Estimates for ideal, clean interfaces

RuO2(110) [P42/mnm]/Ba3Nb2O8(01-12) [R-3m] by surrogate r²SCAN+rVV10 (remark: this method failed a lab check: work of separation) => work of interfacial separation 1.3 J/m2
Mo2N(101) [I41/amd]/BN(0001) [P63/mmc] by surrogate r²SCAN+rVV10 (remark: this method failed a lab check: work of separation) => work of interfacial separation 0.8 J/m2
I4/mmm WSi2(110) on Cmcm ZrSi(010) by surrogate r²SCAN+rVV10 => work of interfacial separation 3.3 J/m2
FeCo(110) [Pm-3m]/YSi(010) [Cmcm] by surrogate r²SCAN+rVV10 => work of interfacial separation 2.7 J/m2